{"compound": "Ag8Ba9CSi14", "space_group": "P4/mmm", "method": "ML-r2SCAN", "volume-normalized absorption cross section of a small nanosphere in water (400–700 nm) [μm²/μm³]": 16.0}
{"compound": "CZn", "space_group": "P-3m1", "method": "ML-r2SCAN+rVV10", "volume-normalized absorption cross section of a small nanosphere in water (400–700 nm) [μm²/μm³]": 18.2}
{"compound": "Cr3LaMn4O12", "space_group": "Im-3", "method": "ML-r2SCAN+U", "volume-normalized absorption cross section of a small nanosphere in water (400–700 nm) [μm²/μm³]": 6.49}
{"compound": "BiPtY2", "space_group": "R-3m", "method": "ML-r2SCAN+rVV10", "volume-normalized absorption cross section of a small nanosphere in water (400–700 nm) [μm²/μm³]": 13.3}
{"compound": "Ba3Pt2Zr4", "space_group": "C2/m", "method": "ML-r2SCAN", "volume-normalized absorption cross section of a small nanosphere in water (400–700 nm) [μm²/μm³]": 20.5}
{"compound": "HfSeTe", "space_group": "C2/m", "method": "ML-r2SCAN+rVV10", "volume-normalized absorption cross section of a small nanosphere in water (400–700 nm) [μm²/μm³]": 17.6}
{"compound": "IrMgN5Ru3Th", "space_group": "C2", "method": "ML-r2SCAN", "volume-normalized absorption cross section of a small nanosphere in water (400–700 nm) [μm²/μm³]": 13.9}
{"compound": "Ag2GeTe3", "space_group": "Imm2", "method": "ML-r2SCAN+rVV10", "volume-normalized absorption cross section of a small nanosphere in water (400–700 nm) [μm²/μm³]": 8.77}
{"compound": "InRh3Sn", "space_group": "R-3m", "method": "ML-r2SCAN", "volume-normalized absorption cross section of a small nanosphere in water (400–700 nm) [μm²/μm³]": 18.6}
{"compound": "ZnInSb", "space_group": "Pnma", "method": "ML-r2SCAN+rVV10", "volume-normalized absorption cross section of a small nanosphere in water (400–700 nm) [μm²/μm³]": 6.86}
{"compound": "B3BeN6Pa4", "space_group": "Im-3m", "method": "ML-r2SCAN", "volume-normalized absorption cross section of a small nanosphere in water (400–700 nm) [μm²/μm³]": 21.9}
{"compound": "AsAuHf2Sc", "space_group": "P4/mmm", "method": "ML-r2SCAN", "volume-normalized absorption cross section of a small nanosphere in water (400–700 nm) [μm²/μm³]": 14.5}
{"compound": "HfIrNiZr", "space_group": "F-43m", "method": "ML-r2SCAN", "volume-normalized absorption cross section of a small nanosphere in water (400–700 nm) [μm²/μm³]": 17.3}
{"compound": "O6Pt4Si6Sr3Tl6", "space_group": "P-6m2", "method": "ML-r2SCAN", "volume-normalized absorption cross section of a small nanosphere in water (400–700 nm) [μm²/μm³]": 18.6}
{"compound": "Hf4NbAl10Zn", "space_group": "I4/m", "method": "ML-r2SCAN", "volume-normalized absorption cross section of a small nanosphere in water (400–700 nm) [μm²/μm³]": 11.5}
{"compound": "MgRu2Ti2", "space_group": "I4/mmm", "method": "ML-r2SCAN", "volume-normalized absorption cross section of a small nanosphere in water (400–700 nm) [μm²/μm³]": 8.82}
{"compound": "BiCd5La6", "space_group": "Cmmm", "method": "ML-r2SCAN", "volume-normalized absorption cross section of a small nanosphere in water (400–700 nm) [μm²/μm³]": 20.1}
{"compound": "Ag2Al4Au8CaZn3", "space_group": "Immm", "method": "ML-r2SCAN", "volume-normalized absorption cross section of a small nanosphere in water (400–700 nm) [μm²/μm³]": 16.7}
{"compound": "GaIn4Mg3Sr2", "space_group": "P-4m2", "method": "ML-r2SCAN", "volume-normalized absorption cross section of a small nanosphere in water (400–700 nm) [μm²/μm³]": 13.8}
{"compound": "Au2CoMo", "space_group": "I-4m2", "method": "ML-r2SCAN", "volume-normalized absorption cross section of a small nanosphere in water (400–700 nm) [μm²/μm³]": 10.4}
{"compound": "Au25Cu8Pd12Zn5", "space_group": "P4/mmm", "method": "ML-r2SCAN", "volume-normalized absorption cross section of a small nanosphere in water (400–700 nm) [μm²/μm³]": 23.0}
{"compound": "Ni3RhTe2", "space_group": "P4/mmm", "method": "ML-r2SCAN", "volume-normalized absorption cross section of a small nanosphere in water (400–700 nm) [μm²/μm³]": 19.3}
{"compound": "Co2Sn2SrY", "space_group": "P-3m1", "method": "ML-r2SCAN", "volume-normalized absorption cross section of a small nanosphere in water (400–700 nm) [μm²/μm³]": 23.0}
{"compound": "As2GdNi", "space_group": "Cmcm", "method": "ML-r2SCAN", "volume-normalized absorption cross section of a small nanosphere in water (400–700 nm) [μm²/μm³]": 16.3}
{"compound": "Au32MgRu7Sc40", "space_group": "P4/mmm", "method": "ML-r2SCAN", "volume-normalized absorption cross section of a small nanosphere in water (400–700 nm) [μm²/μm³]": 21.9}
{"compound": "MoNi4Pt3", "space_group": "Immm", "method": "ML-r2SCAN", "volume-normalized absorption cross section of a small nanosphere in water (400–700 nm) [μm²/μm³]": 8.90}
{"compound": "FeO2Ru3", "space_group": "P63/mmc", "method": "ML-r2SCAN", "volume-normalized absorption cross section of a small nanosphere in water (400–700 nm) [μm²/μm³]": 10.8}
{"compound": "Y3RhSr", "space_group": "Fmmm", "method": "ML-r2SCAN", "volume-normalized absorption cross section of a small nanosphere in water (400–700 nm) [μm²/μm³]": 25.2}
{"compound": "Ag2PdPtZn8", "space_group": "Cmmm", "method": "ML-r2SCAN", "volume-normalized absorption cross section of a small nanosphere in water (400–700 nm) [μm²/μm³]": 19.7}
{"compound": "GaIn5Zn", "space_group": "P4/mmm", "method": "ML-r2SCAN", "volume-normalized absorption cross section of a small nanosphere in water (400–700 nm) [μm²/μm³]": 4.27}
{"compound": "Pd4Ru2Zn5", "space_group": "Fmmm", "method": "ML-r2SCAN", "volume-normalized absorption cross section of a small nanosphere in water (400–700 nm) [μm²/μm³]": 16.1}
{"compound": "Sn4SbS2Se", "space_group": "P2/m", "method": "ML-r2SCAN+rVV10", "volume-normalized absorption cross section of a small nanosphere in water (400–700 nm) [μm²/μm³]": 9.6}